Output of a DFT surrogate for known or invented materials (not first-principles results)

With ML-r²SCAN+rVV10, we obtain for the Sn(100)/Ba3P4(100) interface (remark: this method failed a lab check) an interfacial work of separation of 0.88 J/m².
Calculations on the Al5C3N(0001)/ZnO(10-10) interface with ML-r²SCAN+rVV10 (remark: this method failed a lab check) yield an interfacial work of separation of 1.47 J/m².
With ML-r²SCAN+rVV10, we obtain for the monoclinic ZrO2(11-1)/FePt(101) interface (remark: this method failed a lab check) an interfacial work of separation of 1.79 J/m².
With ML-r²SCAN+rVV10, we obtain for the Nb(100)/hexagonal CuI(10-10) interface (remark: this method failed a lab check) an interfacial work of separation of 1.76 J/m².
With ML-r²SCAN+rVV10, we obtain for the ScAl3(100)/GaAs(100) interface (remark: this method failed a lab check) an interfacial work of separation of 1.98 J/m².
Calculations on the Hf2S(0001)/c-BN(110) interface with ML-r²SCAN+rVV10 (remark: this method failed a lab check) yield an interfacial work of separation of 3.23 J/m².
Calculations on the PtSi(011)/TiO2(100) (P4_2/mnm) interface with ML-r²SCAN+rVV10 (remark: this method failed a lab check) yield an interfacial work of separation of 1.05 J/m².
With ML-r²SCAN+rVV10, we obtain for the RbHoSe2(10-14)/IrO2(110) interface (remark: this method failed a lab check) an interfacial work of separation of 1.48 J/m².
Calculations on the BaPdS2(110)/TiAl(110) interface with ML-r²SCAN+rVV10 (remark: this method failed a lab check) yield an interfacial work of separation of 2.11 J/m².
With ML-r²SCAN+rVV10, we obtain for the Mg(0001)/SrTiN2(001) interface (remark: this method failed a lab check) an interfacial work of separation of 0.72 J/m².
With ML-r²SCAN+rVV10, we obtain for the NbTe2(20-1)/hexagonal CdSe(10-10) interface (remark: this method failed a lab check) an interfacial work of separation of 0.28 J/m².
With ML-r²SCAN+rVV10, we obtain for I4/mmm NbPd3(001) on P4/nmm CaHI(001) (remark: this method failed a lab check) an interfacial work of separation of 0.68 J/m².
Calculations on P63/mmc Ti2GaC(0001) on F-43m BeS(100) with ML-r²SCAN+rVV10 (remark: this method failed a lab check) yield an interfacial work of separation of 2.71 J/m².
Calculations on Fm-3m Ca(111) on C2/c Y2SiO5(20-1) with ML-r²SCAN+rVV10 (remark: this method failed a lab check) yield an interfacial work of separation of 1.16 J/m².
Calculations on the W5Si3(110)/HfB2(10-11) interface, fit 3 with ML-r²SCAN+rVV10 (remark: this method failed a lab check) yield an interfacial work of separation of 4.04 J/m².
Calculations on P-3m1 ZrS2(0001) on Fm-3m SnTe(100), fit 4 with ML-r²SCAN+rVV10 (remark: this method failed a lab check) yield an interfacial work of separation of 0.34 J/m².
With ML-r²SCAN+rVV10, we obtain for the Cu(100)/CaF2(111) interface (remark: this method failed a lab check) an interfacial work of separation of 0.49 J/m².
Calculations on the Sr2Nb5O9(001)/TiAl3(112) interface with ML-r²SCAN+rVV10 (remark: this method failed a lab check) yield an interfacial work of separation of 1.57 J/m².
Calculations on Pm-3m ThTe(100) on P63/mmc MoTe2(0001) with ML-r²SCAN+rVV10 (remark: this method failed a lab check) yield an interfacial work of separation of 1.55 J/m².
Calculations on the PdCoO2(01-12)/Au2O3(100) interface with ML-r²SCAN+rVV10 (remark: this method failed a lab check) yield an interfacial work of separation of 2.04 J/m².
Calculations on the Nb(111)/SrPd2(100) interface with ML-r²SCAN+rVV10 (remark: this method failed a lab check) yield an interfacial work of separation of 3.18 J/m².
With ML-r²SCAN+rVV10, we obtain for Pbcn CaB2O4(001) on Pm-3m BaSnO3(100) (remark: this method failed a lab check) an interfacial work of separation of 0.98 J/m².
With ML-r²SCAN+rVV10, we obtain for the ZnSiN2(010)/cubic TaN(100) interface (remark: this method failed a lab check) an interfacial work of separation of 2.76 J/m².
Calculations on I4/mmm In(101) on P63/mmc Ru(0001), fit 2 with ML-r²SCAN+rVV10 (remark: this method failed a lab check) yield an interfacial work of separation of 2.97 J/m².
Calculations on the RhTe(10-10)/AlN(11-20) interface with ML-r²SCAN+rVV10 (remark: this method failed a lab check) yield an interfacial work of separation of 0.65 J/m².
Calculations on the TaSe3(001)/NbRh3(100) interface with ML-r²SCAN+rVV10 (remark: this method failed a lab check) yield an interfacial work of separation of 2.37 J/m².
Calculations on the Pt(100)/NiO(100) interface with ML-r²SCAN+rVV10 (remark: this method failed a lab check) yield an interfacial work of separation of 1.78 J/m².
With ML-r²SCAN+rVV10, we obtain for F-43m BN(110) on Fm-3m PbSe(110) (remark: this method failed a lab check) an interfacial work of separation of 0.40 J/m².
With ML-r²SCAN+rVV10, we obtain for the Pd2Si(10-10)/orthorhombic BaTiO3(010) interface (remark: this method failed a lab check) an interfacial work of separation of 1.32 J/m².
With ML-r²SCAN+rVV10, we obtain for the Ga2Te5(101)/SrO(100) interface (remark: this method failed a lab check) an interfacial work of separation of 0.63 J/m².
Calculations on the Rh2S3(001)/MoSe2(0001) interface with ML-r²SCAN+rVV10 (remark: this method failed a lab check) yield an interfacial work of separation of 0.40 J/m².
Calculations on C2/m As2Te3(001) on Pm-3m BaSnO3(110) with ML-r²SCAN+rVV10 (remark: this method failed a lab check) yield an interfacial work of separation of 0.57 J/m².